Estimates for ideal, clean interfaces

| formula | method | remark | work of separation (WoS) [J m-2] |
|---|---|---|---|
| Fd-3m HfMo2(111) on P4/nmm SnO(001) | ML-r2SCAN+rVV10 | this method failed a lab check: work of separation | 2.02 |
| cubic Ca(100)/antiperovskite K3OI(100) | ML-r2SCAN+rVV10 | this method failed a lab check: work of separation | 0.84 |
| Cmcm Hf3AlN(010) on P21/c Ca3WO6(010) | ML-r2SCAN+rVV10 | this method failed a lab check: work of separation | 2.69 |
| cubic HoTl(100)/bcc W(110) | ML-r2SCAN+rVV10 | - | 3.54 |